Estimates for ideal, clean interfaces

{"compound": "film of VB2(10-11) on InGaO3(0001)", "method": "ML-predicted r2SCAN+rVV10", "remark": "this method failed a lab check: work of separation", "work per unit area to separate the interface into two free surfaces [J/m^2]": 1.47}
{"compound": "film of LaSe(100) on Au(100)", "method": "ML-predicted r2SCAN+rVV10", "work per unit area to separate the interface into two free surfaces [J/m^2]": 1.97}
{"compound": "film of Co2FeAl(110) on Ni3Si(110)", "method": "ML-predicted r2SCAN+rVV10", "work per unit area to separate the interface into two free surfaces [J/m^2]": 4.34}
{"compound": "film of YB6(111) on CuGaSe2(103)", "method": "ML-predicted r2SCAN+rVV10", "remark": "this method failed a lab check: work of separation", "work per unit area to separate the interface into two free surfaces [J/m^2]": 0.94}
{"compound": "film of Ti6O(0001) on B(10-11)", "method": "ML-predicted r2SCAN+rVV10", "remark": "this method failed a lab check: work of separation", "work per unit area to separate the interface into two free surfaces [J/m^2]": 5.64}
{"compound": "film of Ag(100) on LaCd(111)", "method": "ML-predicted r2SCAN+rVV10", "work per unit area to separate the interface into two free surfaces [J/m^2]": 1.91}
{"compound": "Pm-3m MgAg(110) on P63/mmc Ti(10-11)", "method": "ML-predicted r2SCAN+rVV10", "work per unit area to separate the interface into two free surfaces [J/m^2]": 2.7}
{"compound": "film of cubic CdSe(110) on BaBiO3(111)", "method": "ML-predicted r2SCAN+rVV10", "work per unit area to separate the interface into two free surfaces [J/m^2]": 0.77}
{"compound": "film of Ca2SnO4(010) on CuScO2(10-10)", "method": "ML-predicted r2SCAN+rVV10", "work per unit area to separate the interface into two free surfaces [J/m^2]": 1.5}
{"compound": "SnO2(110)/Sc(0001) interface", "method": "ML-predicted r2SCAN+rVV10", "remark": "this method failed a lab check: a work of adhesion's change between two substrates", "reversible work per unit area to separate the interface into two free surfaces [J/m^2]": 4.8}
{"compound": "film of Si3Ge(112) [diamond structure (110)] on YScO3(001)", "method": "ML-predicted r2SCAN+rVV10", "work per unit area to separate the interface into two free surfaces [J/m^2]": 1.96}
{"compound": "film of Ca3WO6(10-1) on Mg2GeO4(110)", "method": "ML-predicted r2SCAN+rVV10", "work per unit area to separate the interface into two free surfaces [J/m^2]": 2.95}
{"compound": "film of TmTl(111) on PrHg(111)", "method": "ML-predicted r2SCAN+rVV10", "work per unit area to separate the interface into two free surfaces [J/m^2]": 2.42}
{"compound": "film of cubic CuI(100) on SrTiO3(100)", "method": "ML-predicted r2SCAN+rVV10", "work per unit area to separate the interface into two free surfaces [J/m^2]": 0.6}
{"compound": "film of Nb3Sn(100) on Sb(0001)", "method": "ML-predicted r2SCAN+rVV10", "work per unit area to separate the interface into two free surfaces [J/m^2]": 2.1}
{"compound": "Pm-3m RuAl(100) on Pnma PdSi(101)", "method": "ML-predicted r2SCAN+rVV10", "work per unit area to separate the interface into two free surfaces [J/m^2]": 4.52}
{"compound": "film of ZrSiS(001) on LiNbO2(0001)", "method": "ML-predicted r2SCAN+rVV10", "remark": "this method failed a lab check: work of separation", "work per unit area to separate the interface into two free surfaces [J/m^2]": 0.79}
{"compound": "film of PdAs2(110) on Sn(110)", "method": "ML-predicted r2SCAN+rVV10", "work per unit area to separate the interface into two free surfaces [J/m^2]": 1.46}
{"compound": "film of YP(100) on MoB2(10-14)", "method": "ML-predicted r2SCAN+rVV10", "work per unit area to separate the interface into two free surfaces [J/m^2]": 1.76}
{"compound": "P63/mmc Ru2B3(10-10) on Fm-3m Au(110)", "method": "ML-predicted r2SCAN+rVV10", "work per unit area to separate the interface into two free surfaces [J/m^2]": 3.1}
{"compound": "film of TbHg(100) on Ag(100)", "method": "ML-predicted r2SCAN+rVV10", "work per unit area to separate the interface into two free surfaces [J/m^2]": 2.31}
{"compound": "film of BaTe3(101) on RbPrSe2(0001)", "method": "ML-predicted r2SCAN+rVV10", "work per unit area to separate the interface into two free surfaces [J/m^2]": 0.51}
{"compound": "Ca(001) on CeO2(110) (fluorite structure)", "method": "ML-predicted r2SCAN+rVV10", "remark": "this method failed a lab check: a work of adhesion's change between two substrates", "reversible work per unit area to separate the interface into two free surfaces [J/m^2]": 2.2}
{"compound": "film of Pd2Si(10-10) on NiMnSb(111)", "method": "ML-predicted r2SCAN+rVV10", "work per unit area to separate the interface into two free surfaces [J/m^2]": 3.37}